Values estimated by a neural network for possibly hypothetical materials (not calculations)

| Compound | Space group | Case | Theory | Result |
|---|---|---|---|---|
| BaGa2O(BO3)2 | R32 | temperature: 300 | ML-r2SCAN meta-GGA | direction-averaged phonon thermal conductivity of the isotopically pure crystal at room temperature from the Boltzmann transport equation with r2SCAN 1.40 W/mK |
| CsKCaSn2S4 | Cc | 300 K | ML-r2SCAN+rVV10 | isotopically pure lattice thermal conductivity 0.71 W/mK |
| Ga2SiTe | I-42d | temperature: 300 | ML-r2SCAN+rVV10 | direction-averaged phonon thermal conductivity of the isotopically pure crystal at room temperature from the Boltzmann transport equation with r2SCAN 13.1 W/mK |
| RuCuF6 | P-1 | 300 K | ML-r2SCAN meta-GGA | isotopically pure lattice thermal conductivity 5.3 W/mK |
| Sb2TeSe2 | R-3m | temperature: 300 | ML-r2SCAN meta-GGA | direction-averaged phonon thermal conductivity of the isotopically pure crystal at room temperature from the Boltzmann transport equation with r2SCAN 1.21 W/mK |
| Ba2Sc2Te5 | Immm | temperature: 300 | ML-r2SCAN meta-GGA | direction-averaged phonon thermal conductivity of the isotopically pure crystal at room temperature from the Boltzmann transport equation with r2SCAN 0.99 W/mK |
| Fr3YBiSb | Pccm | - | ML-r2SCAN meta-GGA | direction-averaged phonon thermal conductivity of the isotopically pure crystal at room temperature from the Boltzmann transport equation with r2SCAN 0.36 W/mK |
| Mg3FeO4 | P21/m | at 300 K | ML-r2SCAN+U | isotopically pure lattice thermal conductivity 15.5 W/mK |